Mg8Sn7GeAs8P8 [Pna21] by ML-HSE06 -> predicted band gap with spin-orbit coupling 1.52 eV
TlNp₃Br₈ [R3̄m] by ML-r2SCAN+rVV10 -> predicted band gap with spin-orbit coupling 0.94 eV
Y₂RhSb₄ [P4̄m2] by ML-r2SCAN+rVV10 -> predicted band gap with spin-orbit coupling 0.00 eV
CsRb₂Na₃Li₃Br₉ [P1] by ML-HSE06 -> predicted band gap with spin-orbit coupling 5.26 eV
Zr₅Be₂Ge₄Sb₆P₄Pd₂ [Pbam] by ML-HSE06 -> predicted band gap with spin-orbit coupling 0.01 eV
HfNiPt2 [P4/mmm] by ML-r2SCAN -> predicted band gap with spin-orbit coupling 0.00 eV
Nb₄Al₃Rh [Pmm2] by ML-r2SCAN -> predicted band gap with spin-orbit coupling 0.00 eV
GaPSe [I422] by ML-r2SCAN -> predicted band gap with spin-orbit coupling 0.81 eV
CsRbMgSi [Amm2] by ML-r2SCAN -> predicted band gap with spin-orbit coupling 0.36 eV
Ba₃H₃Se₂SF₃ [Pm] by ML-HSE06 -> predicted band gap with spin-orbit coupling 3.59 eV
YAgW₂O₈ [C2/m] by ML-HSE06 -> predicted band gap with spin-orbit coupling 4.34 eV
Tb6Pt4Sn3 [I4/mcm] by ML-r2SCAN (remark: 4f levels left out) -> predicted band gap with spin-orbit coupling 0.00 eV